The following values are all machine-learning estimates of the named functional's results, rather than calculations or measurements. Some random noise has been added.

With ML-HSE06, the total binding energy for a cluster of one Sb and three Mg substituted next to a vacancy in silicon (remark: all defects neutral) is 6.6 eV.
Method: ML-HSE06; property: neutral binding energy (referenced to the two isolated neutral defects, positive if pairing is favoured); structure: a pair of adjacent defects in SiGe, ordered as zinc blende (the real alloy is random) comprising an extra C atom between lattice sites and Ru substituting for Ge; value: 1.8 eV.
Q: What is the ML-r2SCAN work of adhesion (energy per area to part the interface into relaxed surfaces, leaving the impurity where the energy is lower) for a layer of Rh(111) on a substrate of HfO2(001) (baddeleyite structure) with a sheet density of 6.3e14 S atoms per cm² sandwiched between them (remark: not checked against measurements)? A: about 0.0 J/m2.
Applied to Zn substituting for Be immediately neighbouring Si at a site normally held by O in wurtzite BeO, ML-HSE06 gives the defect binding energy (pair and separate parts all uncharged, positive means bound) as 0.54 eV.
For the work of separation after relaxation of a layer of Ta(110) on a substrate of C-ended Ti3AlC(111) (antiperovskite structure) with 8.9 Zr atoms per square nanometre sandwiched between them (remark: this method has passed no lab check, and failed one on pairs that react), ML-r2SCAN+rVV10 yields 3.7 J/m2.
Property: segregation energy (minimum dopant energy over interface sites minus its energy within the semiconductor); system: one Zn atom in an interstitial position at an interface site in the Sc/Ge(110) stack (remark: an idealized interface); ML-r2SCAN value: about -2.58 eV.
Entry for Ag at an interstitial site with substitutional Si on the La site as its nearest neighbour in La2O3: ML-HSE06 binding energy (drop in energy from two distant neutral defects to one neutral pair) = 0.5 eV.
Next is one Na atom in an interstitial position and a single Cu interstitial side by side in SiGe, ordered as zinc blende (the real alloy is random) (remark: all defects neutral), where ML-HSE06 puts the defect-pair binding energy at 0.96 eV.
